Values estimated by a neural network for known or invented materials:

compound & symmetry & case & method & remark & result \\
\hline
Si$_{0.73}$Y$_{0.19}$B$_{0.08}$O$_x$ glass & - & - & ML-r2SCAN & a learned potential made the glass & static dielectric constant 5.9 \\
GaTeBr & P3m1, #156 & temperature: 300 & ML-r2SCAN+rVV10 & - & mean lattice thermal conductivity with one isotope of each element at 300 K by the Boltzmann equation in r2SCAN 3.0 W/(m K) \\
BeS & P6$_3$mc, #186 & - & ML-PBEsol & - & bulk modulus 96 GPa \\
SrIn3Ge3Pd4 & P-6c2 & (10-12) surface & ML-r2SCAN+rVV10 & - & work function 4.0 eV \\
Sc$_{18}$CoTe$_6$Ir$_2$ & P$\bar{6}$2m, #189 & - & ML-r2SCAN & - & bulk modulus 79 GPa \\
Ta(110) on GaN(10−10) (wurtzite structure) & - & - & ML-r2SCAN+rVV10 & this method failed a lab check & work of separation 3.4 J/m² \\
GaSi$_5$ & R$\bar{3}$m, #166 & - & ML-r2SCAN & - & bulk modulus 83 GPa \\
Tl$_2$ZnPd$_2$O$_6$ & Cm, #8 & - & ML-r2SCAN & - & bulk modulus 67 GPa \\
Sr3Mg2Ag20Sb10 & R-3m & - & ML-r2SCAN & - & formation energy -0.2 eV/atom \\
NaAuO$_2$ & P2$_1$/c, #14 & $\mathrm{N_{O}}$ & ML-r2SCAN with HSE06 band edges & further charges may be stable & transition level above valence band (0/-1) 2.5 eV \\
Nb$_{0.55}$Ti$_{0.45}$O$_x$ glass & - & - & ML-r2SCAN+rVV10 & a learned potential made the glass & Young's modulus 88 GPa \\
C$_5$H$_8$N$_4$OS & P2$_1$/c, #14 & (001) surface, from the bulk band edges & ML-HSE06 & - & ionization potential 6.4 eV \\
OsAg$_{3}$I$_{2}$Br$_{6}$ & P4/nmm & - & ML-HSE06 & - & predicted band gap 0.0 eV \\
Ca$_2$NpCu$_3$PO$_9$ & C2/m, #12 & - & ML-HSE06 & - & predicted band gap 2.6 eV \\
Cs$_2$PtBr$_6$ & Fm$\bar{3}$m, #225 & - & ML-r2SCAN and r2SCAN+rVV10 & - & static dielectric constant 5.5 \\
CaYPS & Pmmn, #59 & (001) surface & ML-r2SCAN+rVV10 & - & surface energy 0.7 J/m2 \\
P$\bar{3}$m1 TiS$_2$ (0001) with an I4/mcm CoSn$_2$ (110) overlayer & - & - & ML-r2SCAN+rVV10 with HSE06 band edges & this method failed a lab check & electron barrier 0.3 eV \\
P$\bar{3}$m1 MgBr$_2$ (0001) deposited on Fd$\bar{3}$m ZnCr$_2$O$_4$ (110), lattice match 2 & - & - & ML-r2SCAN+rVV10 with HSE06 band edges & - & valence offset (film less substrate) -1.0 eV \\
Cmcm Sr$_2$Ta$_2$O$_7$ (010) with a R3m NiS (02$\bar{2}$1) overlayer & - & - & ML-r2SCAN+rVV10 with HSE06 band edges & this method failed a lab check & electron barrier 1.6 eV \\
Cs2KSbCl6 & R-3 & - & ML-r2SCAN+rVV10 & - & electron effective mass 1.1 m_e \\
Fm$\bar{3}$m Na$_2$O (111) with a P$\bar{6}$m2 MoP (0001) overlayer & - & - & ML-r2SCAN+rVV10 with HSE06 band edges & this method failed a lab check & electron barrier 2.1 eV \\
InSb$_{0.3125}$As$_{0.6875}$/InP interface on a (001) In$_{0.375}$Al$_{0.625}$As substrate & - & - & ML-HSE06+SOC & this method failed a lab check & hole barrier from the first layer into the second 1.0 eV \\
MgS/Hg$_{0.125}$Zn$_{0.5}$Mg$_{0.375}$Se interface on a (110) InP substrate & - & - & ML-HSE06+SOC & this method failed a lab check & electron barrier from the first layer into the second -0.8 eV \\
AlSb$_{0.875}$P$_{0.125}$/In$_{0.3125}$Ga$_{0.6875}$As$_{0.75}$Sb$_{0.25}$ interface on a (110) GaAs substrate & - & - & ML-HSE06+SOC & this method failed a lab check & hole barrier from the first layer into the second 0.1 eV \\
In (101) on top of TiO2-terminated SrTiO$_3$ (001) (cubic perovskite structure) & - & - & ML-r2SCAN+rVV10 & this method failed a lab check & work of separation 0.7 J/m² \\
Ti$_7$CrC$_8$ & Fm$\bar{3}$m, #225 & (100) surface & ML-r2SCAN & - & work function 4.5 eV \\
AlO(NO$_3$) & Pnma, #62 & - & ML-r2SCAN & - & electron effective mass 6 m_e \\
Sr$_2$Al$_4$ZnCu$_{10}$ & P$\bar{4}$m2, #115 & - & ML-r2SCAN & - & plasma frequency 5.2 eV \\
film of ZrGa on InGaAs$_2$ (110) & - & - & ML-r2SCAN with HSE06 band edges & this method failed a lab check & electron barrier -0.2 eV \\
C$_{10}$H$_{17}$IO$_5$ & P2$_1$, #4 & - & ML-r2SCAN & - & mean lattice thermal conductivity with one isotope of each element at 300 K by the Boltzmann equation in r2SCAN 0.9 W/(m K) \\
zinc tin oxide glass (Zn$_{0.82}$Sn$_{0.18}$O$_{1.18}$) & - & - & ML-r2SCAN & a learned potential made the glass & static dielectric constant 14 \\
Nb (110) on top of Ca-terminated CaSnO$_3$ (010) (orthorhombic perovskite structure) & - & - & ML-r2SCAN+rVV10 with HSE06 band edges & - & electron barrier 0.0 eV \\